Machine-learning estimates (not calculations):

Zr3Au on 3C-SiC(001) was studied in ML-r2SCAN with HSE06 band edges (remark: this method failed a lab check), where its p-type Schottky barrier height equals 1.94 eV.

Within ML-r2SCAN with HSE06 band edges, Pt2Sn3 in contact with Si(110) (remark: this method failed a lab check) is found to have a p-type Schottky barrier height of 0.41 eV.

Within ML-r2SCAN with HSE06 band edges, PdSn in contact with CdS(000-1) (remark: this method failed a lab check) is found to have a p-type Schottky barrier height of 1.66 eV.

Within ML-r2SCAN with HSE06 band edges, Hf2Cu in contact with Si(110) (remark: this method failed a lab check) is found to have a p-type Schottky barrier height of 0.78 eV.

Within ML-r2SCAN with HSE06 band edges, Sb in contact with O-terminated diamond(001) (remark: this method failed a lab check) is found to have a p-type Schottky barrier height of 2.18 eV.

Within ML-r2SCAN with HSE06 band edges, AuSn on CdZnTe2(110) (remark: this method failed a lab check) is found to have a p-type Schottky barrier height of 0.76 eV.

IrGe in contact with GaN(000-1) was studied in ML-r2SCAN with HSE06 band edges (remark: this method failed a lab check), where its p-type Schottky barrier height equals 2.11 eV.

Within ML-r2SCAN with HSE06 band edges, Zr2Ag on 6H-SiC(0001) (remark: this method failed a lab check) is found to have a p-type Schottky barrier height of 2.01 eV.

Within ML-r2SCAN with HSE06 band edges, VPt2 on 6H-SiC(000-1) (remark: this method failed a lab check) is found to have a p-type Schottky barrier height of 2.03 eV.

Within ML-r2SCAN with HSE06 band edges, LaSi in contact with 6H-SiC(000-1) (remark: this method failed a lab check) is found to have a p-type Schottky barrier height of 1.07 eV.

Within ML-r2SCAN with HSE06 band edges, Na in contact with c-BN(110) (remark: this method failed a lab check) is found to have a p-type Schottky barrier height of 4.35 eV.

Within ML-r2SCAN with HSE06 band edges, VRh in contact with Ga2AsSb(110) (remark: this method failed a lab check) is found to have a p-type Schottky barrier height of 0.28 eV.

Within ML-r2SCAN with HSE06 band edges, Rh in contact with AlGaN2(000-1) (remark: this method failed a lab check) is found to have a p-type Schottky barrier height of 1.80 eV.

Hf2Si in contact with H-terminated diamond(001) was studied in ML-r2SCAN with HSE06 band edges (remark: this method failed a lab check), where its p-type Schottky barrier height equals 0.66 eV.

TaNi2Ga in contact with GaN(0001) was studied in ML-r2SCAN with HSE06 band edges (remark: this method failed a lab check), where its p-type Schottky barrier height equals 2.50 eV.

YB12 in contact with c-BN(001) was studied in ML-r2SCAN with HSE06 band edges (remark: this method failed a lab check), where its p-type Schottky barrier height equals 2.88 eV.